crystal  symmetry  case  functional  remark  formation energy with Fermi level at valence band top (charge +1) [eV]
ordered ZnSe₀.₈₇₅S₀.₁₂₅  F4̄3m  Se-site N, under the most favorable growth conditions for the defect  ML-r²SCAN with HSE06 band edges  further charges may be stable  3.4
WLu₂O₆  P2₁2₁2₁  O-site Br, under the most favorable growth conditions for the defect  ML-r²SCAN with HSE06 band edges  further charges may be stable  -1.6
Hf₂N₂S  Immm  N-site B, under the most favorable growth conditions for the defect  ML-r²SCAN with HSE06 band edges  further charges may be stable  2.5
NbBaSbO₆  P3̄1c  Nb-site W, under the most favorable growth conditions for the defect  ML-r²SCAN with HSE06 band edges  further charges may be stable  -2.9
CoFeTa₂O₈  Pc  Ta-site W, under the most favorable growth conditions for the defect  ML-r²SCAN with HSE06 band edges  further charges may be stable  -1.7
K2CaCeO4  P2/m  Ce vacancy, in the growth that favours it most  ML-r²SCAN with HSE06 band edges  further charges may be stable  4.4
ZnP₂S₆  C2/c  Zn-site Eu, under the most favorable growth conditions for the defect  ML-r²SCAN with HSE06 band edges  further charges may be stable  0.5
VRbP₂S₇  P1̄  H interstitial, under the most favorable growth conditions for the defect  ML-r²SCAN+rVV10 with HSE06 band edges  further charges may be stable  0.1
Zn₂BaAs₂  Pnma  As-site P, under the most favorable growth conditions for the defect  ML-r²SCAN with HSE06 band edges  further charges may be stable  0.7
ordered Hg₀.₂₅Cd₀.₇₅Te  I4̄2m  Hg-site Pm, under the most favorable growth conditions for the defect  ML-r²SCAN+rVV10 with HSE06 band edges  further charges may be stable  0.7
RbCa₄Ga₃O₉  Ama2  Ga-site Cr, under the most favorable growth conditions for the defect  ML-r²SCAN with HSE06 band edges  further charges may be stable  -2.2
In₂BaP₂  P6₃/mmc  vacancy on the P sublattice, under the most favorable growth conditions for the defect  ML-r²SCAN+rVV10 with HSE06 band edges  further charges may be stable  1.5
AuLaBaSeS₂  Cmcm  Se-site N, under the most favorable growth conditions for the defect  ML-r²SCAN+rVV10 with HSE06 band edges  further charges may be stable  4.2
HgFeCeSe₂S₂  P1  Se-site I, under the most favorable growth conditions for the defect  ML-r²SCAN+rVV10 with HSE06 band edges  further charges may be stable  0.2
Al₃YN₄  Cm  Y-site In, under the most favorable growth conditions for the defect  ML-r²SCAN with HSE06 band edges  further charges may be stable  -1.2
YbBiO3  R-3  Mg on Yb's site, in the growth that favours it most  ML-r²SCAN with HSE06 band edges  further charges may be stable  1.1
InGeSiP  Cc  Sn on In's site, in the growth that favours it most  ML-r²SCAN+rVV10 with HSE06 band edges  further charges may be stable  -0.2
AuAgBa₄O₆  Cmcm  Ag-site Sr, under the most favorable growth conditions for the defect  ML-r²SCAN with HSE06 band edges  further charges may be stable  0.4
VNaO₂F₂  P2₁  O-on-F antisite defect, under the most favorable growth conditions for the defect  ML-r²SCAN with HSE06 band edges  further charges may be stable  -0.3
Sc2O2S  P63/mmc  Br on S's site, in the growth that favours it most  ML-r²SCAN with HSE06 band edges  further charges may be stable  -1.7
BSe (boron monoselenide)  R3̄m  Se-site F, under the most favorable growth conditions for the defect  ML-r²SCAN+rVV10 with HSE06 band edges  further charges may be stable  2.8
ordered Ba₀.₅Sr₀.₅AgSeF  P4mm  F self-interstitial, under the most favorable growth conditions for the defect  ML-r²SCAN with HSE06 band edges  further charges may be stable  1.6
GeO (germanium monoxide)  P4/nmm  Ge-site Sb, under the most favorable growth conditions for the defect  ML-r²SCAN+rVV10 with HSE06 band edges  further charges may be stable  0.9
Pb₃GeO₅  P2₁  O-site N, under the most favorable growth conditions for the defect  ML-r²SCAN with HSE06 band edges  further charges may be stable  2.9
FeAsS  P21/c  F on S's site, in the growth that favours it most  ML-r²SCAN with HSE06 band edges  further charges may be stable  1.8
InCd₂AgS₄  I4̄2m  S-site N, under the most favorable growth conditions for the defect  ML-r²SCAN+rVV10 with HSE06 band edges  further charges may be stable  4.6
hafnon (hafnium silicate)  -  O-site F, under the most favorable growth conditions for the defect  ML-r²SCAN with HSE06 band edges  further charges may be stable  -3.2
InAl3As4  P-43m  Se on As's site, in the growth that favours it most  ML-r²SCAN with HSE06 band edges  further charges may be stable  -0.6
LuTaO4  I41/a  N on O's site, in the growth that favours it most  ML-r²SCAN with HSE06 band edges  further charges may be stable  0.6
ordered Mg₀.₇₅Zn₀.₂₅O  P4̄3m  O-site Cl, under the most favorable growth conditions for the defect  ML-r²SCAN with HSE06 band edges  further charges may be stable  -1.9
ZrCaGeO₅  P1̄  O-site F, under the most favorable growth conditions for the defect  ML-r²SCAN with HSE06 band edges  further charges may be stable  -2.6
Cs2LiErI6  Fm-3m  interstitial I, in the growth that favours it most  ML-r²SCAN+rVV10 with HSE06 band edges  further charges may be stable  0.9